Q: What does ML-r2SCAN meta-GGA give for NiIr2Te6 (C2/m)?
A: The plasma frequency is 2.71 eV.

Q: What does ML-r2SCAN meta-GGA give for a neutral oxygen monovacancy in InRhO$_{3}$ (R-3, No. 148) (O-rich conditions)?
A: The formation energy is 3.56 eV.

Task: estimate the ML-r²SCAN+rVV10 result for Ho$_{5}$P$_{2}$Br$_{9}$ (P2$_{1}$/c, No. 14).
Answer: mean electron effective mass 1.59 m_e

Q: What does ML-r2SCAN meta-GGA give for Ba2Al3BS8 (Pm)?
A: The mean lattice thermal conductivity with one isotope of each element at 300 K by the Boltzmann equation in r2SCAN is 0.98 W/(m K).

Q: What does ML-r2SCAN meta-GGA give for Mg$_{2}$Rh$_{2}$B (Immm, No. 71)?
A: The phonon-limited resistivity at 300 K is 7.1 μΩ cm.

Q: What does ML-r2SCAN meta-GGA give for La$_{2}$CuAu$_{2}$ (Immm, No. 71)?
A: The bulk modulus is 75 GPa.

Q: What does ML-r²SCAN+rVV10 with HSE06 band edges give for CuAu(101) on a SiO$_{2}$(0001) (quartz type) substrate?
A: The electron barrier is 2.75 eV.

Q: What does ML-r2SCAN meta-GGA give for Ba$_{2}$AgZn$_{4}$Si$_{3}$ (P-4m2, No. 115)?
A: The predicted band gap is 0.00 eV.

Task: estimate the ML-r²SCAN+U result for CsTl$_{2}$Co$_{2}$F$_{7}$ (C2, No. 5).
Answer: predicted band gap 3.65 eV

Task: estimate the ML-r²SCAN+rVV10 result for K$_{2}$CuVTe$_{4}$(012) surface (Fddd, No. 70).
Answer: surface energy 0.26 J/m2

Q: What does ML-r²SCAN with HSE06 band edges give for Ti2Ga on GaN(0001) (remark: this method failed a lab check)?
A: The electron barrier is 0.46 eV.

Q: What does ML-r2SCAN meta-GGA give for a neutral aluminum monovacancy in La$_{4}$Al$_{6}$O$_{15}$ (C2/c, No. 15) (Al-rich conditions)?
A: The formation energy is 11.55 eV.

Q: What does ML-r²SCAN+rVV10 give for amorphous silicon germanium boron oxide (Si$_{0.6}$Ge$_{0.26}$B$_{0.14}$O$_{1.93}$) (remark: a learned potential made the glass)?
A: The Young's modulus is 53 GPa.

Q: What does ML-HSE06 hybrid DFT give for Cr$_{3}$In$_{3}$GeS$_{7}$ (C222$_{1}$, No. 20)?
A: The predicted band gap is 0.00 eV.

Q: What does ML-r2SCAN meta-GGA give for the (210) surface of Sc2BiSe (Pmma)?
A: The work function is 3.58 eV.

Task: estimate the ML model of the study of a defect (r²SCAN+rVV10, against HSE06's band edges, with one trapped carrier's self-interaction removed) result for Mg on Al's site in Al4Sb2Te2Se (Cm) (remark: further charges may be stable).
Answer: defect's formation energy in mid-gap, under the growth that favours it 0.66 eV

Task: estimate the ML-r²SCAN+rVV10 result for the 1L ZrS$_{3}$/In(001) interface.
Answer: unrelaxed work of separation 0.38 J/m²

Q: What does ML-HSE06 hybrid DFT give for Tb on Ag's site in AgMgVO4 (Pnma) (remark: further charges may be stable; 4f levels left out)?
A: The transition level above valence band (+1/0) is 2.84 eV.

Q: What does ML-r2SCAN meta-GGA give for Mg$_{15}$Zn (P-6m2, No. 187)?
A: The shear modulus is 22.7 GPa.

Q: What does ML-r²SCAN+rVV10 with HSE06 band edges give for the 1L BiOBr/Ta$_{2}$Se interface (remark: this method failed a lab check)?
A: The electron barrier is -0.41 eV.

Q: What does ML-r²SCAN+rVV10 give for amorphous Zr88Mo12 oxide (remark: a learned potential made the glass)?
A: The Young's modulus is 127 GPa.

Task: estimate the ML model of the study of adsorption in HSE06 (starting from r²SCAN's structures) result for the (110) surface of LaScC2 (I-4).
Answer: adsorption energy of O by HSE06 -2.61 eV

Q: What does ML-HSE06 + spin-orbit coupling give for the In$_{0.0625}$Ga$_{0.9375}$As/In$_{0.125}$Al$_{0.875}$P heterojunction on GaAs(001) (remark: this method failed a lab check)?
A: The electron barrier from the first layer into the second is -0.11 eV.

Q: What does ML-r²SCAN+rVV10 with HSE06 band edges give for monolayer SnS on VN(100) (remark: this method failed a lab check)?
A: The electron barrier is 0.60 eV.

Q: What does ML-r²SCAN with HSE06's shift give for amorphous silicon yttrium aluminum hafnium oxide (Si$_{0.46}$Y$_{0.19}$Al$_{0.19}$Hf$_{0.16}$O$_{1.81}$) (remark: a learned potential made the glass; this method failed a lab check)?
A: The predicted Tauc gap is 6.22 eV.

Q: What does an ML model of a dielectric-dependent hybrid + spin-orbit coupling give for the KTa$_{0.75}$Nb$_{0.25}$O$_{3}$/K$_{0.5}$Ag$_{0.5}$NbO$_{3}$ heterojunction on PbHfO$_{3}$(001) (remark: this method failed a lab check)?
A: The hole barrier from the first layer into the second is -0.22 eV.

Task: estimate the ML-r2SCAN meta-GGA result for HfC$_{2}$O (Cmmm, No. 65).
Answer: bulk modulus 188 GPa

Q: What does ML-HSE06 hybrid DFT give for SrPtF$_{5}$ (C2/c, No. 15)?
A: The predicted band gap is 2.44 eV.

Q: What does ML-r²SCAN+rVV10 with HSE06 band edges give for the 1L PbI$_{2}$/V(110) interface (remark: this method failed a lab check)?
A: The electron barrier is 1.10 eV.

Task: estimate the ML-r²SCAN+rVV10 result for amorphous Si54Cr20Ti14Ca12 oxide (remark: a learned potential made the glass).
Answer: density 2.93 g/cm³

Task: estimate the ML-r2SCAN meta-GGA result for Cu$_{2}$TeSe$_{2}$ (Pmn2$_{1}$, No. 31).
Answer: bulk modulus 57 GPa

Task: estimate the ML-r2SCAN meta-GGA result for CsLaY$_{2}$F$_{10}$ (I4/mmm, No. 139).
Answer: formation energy -3.92 eV/atom